(0 1 0)-oriented triclinic Ag2Au2MnSr4Zn2 surface (P1, no. 1) by ML-r²SCAN → surface energy per unit area 0.65 J/m²